Surrogate-model predictions

| Formula | Theory | Remark | Result |
|---|---|---|---|
| W(110) coating on TiB(101) | surrogate r2SCAN+rVV10 | this method has passed no lab check, and failed one on pairs that react | interface separation energy 4.45 J/m² |
| C2/m Ni₃Sn₄(201̄)/I4/mmm Pt₂Si(101) | surrogate r2SCAN+rVV10 | - | work of separation per unit area 2.38 J/m² |
| Pnma TiSi(110)/Pnma YCrO₃(100) | surrogate r2SCAN+rVV10 | this method failed a lab check: work of separation | work of separation per unit area 2.29 J/m² |
| P-6m2 WC(10-10) on P6/mmm ScB2(11-20) | surrogate r2SCAN+rVV10 | - | work of separation per unit area 4.25 J/m² |
| R3̄m LaCuO₂(011̄2)/I4/mmm Ba₂PbO₄(112) | surrogate r2SCAN+rVV10 | - | work of separation per unit area 1.3 J/m² |
| I4/mcm Zr2Si(101) on P63/mmc TiSe(10-10) | surrogate r2SCAN+rVV10 | - | work of separation per unit area 1.76 J/m² |
| Fd3̄m NdMg₂(111)/Fm3̄m Pt(111) | surrogate r2SCAN+rVV10 | - | work of separation per unit area 4.33 J/m² |
| I4₁/amd ScPO₄(110)/Fm3̄m KH(100) | surrogate r2SCAN+rVV10 | - | work of separation per unit area 0.3 J/m² |
| I4/mmm NbPd₃(001)/Fd3̄m LaRu₂(110) | surrogate r2SCAN+rVV10 | - | work of separation per unit area 4.41 J/m² |
| P-3m1 SnS2(0001) on I41/amd CaCrO4(100) | surrogate r2SCAN+rVV10 | - | work of separation per unit area 0.27 J/m² |
| Pm3̄m TmTl(111)/I4/mmm NbGa₃(001) | surrogate r2SCAN+rVV10 | - | work of separation per unit area 2.28 J/m² |
| I4/mcm CoSn₂(100)/Pmmn Cu₃Al(001) | surrogate r2SCAN+rVV10 | - | work of separation per unit area 2.04 J/m² |
| Pm3̄m MgPd(111)/P3̄m1 BaMg₂As₂(0001) | surrogate r2SCAN+rVV10 | this method failed a lab check: work of separation | work of separation per unit area 2.19 J/m² |
| Im3̄m Ta(100)/Fm3̄m NaBr(110) | surrogate r2SCAN+rVV10 | this method failed a lab check: work of separation | work of separation per unit area 0.62 J/m² |
| Mo(110) on SrF2(111) (fluorite structure) | surrogate r2SCAN+rVV10 | this method failed a lab check: a work of adhesion's change between two substrates | interface separation energy 0.58 J/m² |
| P4₂/mnm TaO₂(110)/Pm3̄m ZrIr₃(100) | surrogate r2SCAN+rVV10 | - | work of separation per unit area 2.47 J/m² |
| P6₃/mmc Er(101̄0)/R3̄m LiRhO₂(0001) | surrogate r2SCAN+rVV10 | this method failed a lab check: work of separation | work of separation per unit area 2.97 J/m² |
| P3̄m1 Ta₂C(011̄1)/Pm3̄m LuMg(100) | surrogate r2SCAN+rVV10 | - | work of separation per unit area 2.75 J/m² |
| P-3m1 SrMg2Sb2(0001) on Pn-3m SiC2N4(111) | surrogate r2SCAN+rVV10 | - | work of separation per unit area 1.09 J/m² |
| I4/mmm MoSi₂(110)/P3̄m1 PtSe₂(0001) | surrogate r2SCAN+rVV10 | - | work of separation per unit area 0.98 J/m² |
| Im3̄m W(111)/I4/mmm CaO₂(001) | surrogate r2SCAN+rVV10 | this method failed a lab check: work of separation | work of separation per unit area 6.71 J/m² |
| R3̄m NaYS₂(0001)/R3̄ BiI₃(0001) | surrogate r2SCAN+rVV10 | - | work of separation per unit area 0.35 J/m² |
| P2₁3 RhSi(100)/P4/mbm Hf₃Ge₂(100) | surrogate r2SCAN+rVV10 | - | work of separation per unit area 3.4 J/m² |
| P6₃mc AlN(112̄0)/F4̄3m SiC(110) | surrogate r2SCAN+rVV10 | - | work of separation per unit area 2.96 J/m² |
| F4̄3m CdTe(110)/Fm3̄m Rb₂Se(110) | surrogate r2SCAN+rVV10 | - | work of separation per unit area 0.49 J/m² |
| Cmcm Pd₃S(001)/Pm3̄m MgAg(110) | surrogate r2SCAN+rVV10 | - | work of separation per unit area 2.48 J/m² |
| P2/c YTaO₄(001)/P3₁21 GeO₂(101̄0) | surrogate r2SCAN+rVV10 | - | work of separation per unit area 2.72 J/m² |
| Fm3̄m LaBi(100)/F4̄3m BeS(110) | surrogate r2SCAN+rVV10 | this method failed a lab check: work of separation | work of separation per unit area 0.37 J/m² |
| Fm3̄m BaF₂(111)/R3̄m MgAl₂Se₄(0001) | surrogate r2SCAN+rVV10 | - | work of separation per unit area 0.22 J/m² |
| Hf(0001) coating on Sr₂TiO₄(001) | surrogate r2SCAN+rVV10 | this method failed a lab check: a work of adhesion's change between two substrates | interface separation energy 1.67 J/m² |
| Cmc21 Zn2PN3(100) on I4/mmm Ba2PbO4(110) | surrogate r2SCAN+rVV10 | - | work of separation per unit area 1.19 J/m² |
| Cmcm YGe(001)/P6₃/mmc Lu(101̄1) | surrogate r2SCAN+rVV10 | - | work of separation per unit area 2.14 J/m² |